Machine-learning estimates, not calculations

Compound, Symmetry, System, Theory, Migration barrier [eV]
ZnS, F-43m, "Y migration by the vacancy mechanism, zinc-blende, on Zn's site, paired with a vacancy of Zn, charge -1", ML-predicted HSE, 1.59
orthorhombic YF3, -, "Pd_i diffusion, charge state +2", ML-r²SCAN, 1.82